Surrogate-model predictions

With ML-r2SCAN+rVV10, we obtain for a VNi3 (001)/BaTe2 (112) junction (remark: this method failed a lab check: work of separation) an interface separation energy of 1.87 J/m².
Calculations on a Ni3Sn4 (001)/ScPt3 (100) junction with ML-r2SCAN+rVV10 yield an interface separation energy of 3.67 J/m².
Calculations on a tetragonal MoO2 (100)/cubic BN (110) junction with ML-r2SCAN+rVV10 (remark: this method failed a lab check: work of separation) yield an interface separation energy of 0.65 J/m².
With ML-r2SCAN+rVV10, we obtain for a ThP (100)/PtSi (011) junction an interface separation energy of 1.83 J/m².
With ML-r2SCAN+rVV10, we obtain for a Hf5Al3N (0001)/Hf (0001) junction an interface separation energy of 3.91 J/m².
Calculations on Pm-3m YAg(110) on Pnma HfSi(001) with ML-r2SCAN+rVV10 yield an interface separation energy of 2.33 J/m².
With ML-r2SCAN+rVV10, we obtain for Pm-3m TbZn(100) on Pbcn W2C(111) an interface separation energy of 4.05 J/m².
Calculations on a Mo2GaC (0001)/MgCl2 (0001) junction with ML-r2SCAN+rVV10 (remark: this method failed a lab check: work of separation) yield an interface separation energy of 0.37 J/m².
Calculations on a BeO (0001)A/K2Se (111) junction with ML-r2SCAN+rVV10 yield an interface separation energy of 0.88 J/m².
Calculations on a Ca (110)/Ti2GaN (0001) junction with ML-r2SCAN+rVV10 yield an interface separation energy of 2.09 J/m².
With ML-r2SCAN+rVV10, we obtain for a Cu (110)/Lu (10-11) junction an interface separation energy of 3.46 J/m².
Calculations on a V3B2 (100)/CuBSe2 (110) junction with ML-r2SCAN+rVV10 (remark: this method failed a lab check: work of separation) yield an interface separation energy of 2.99 J/m².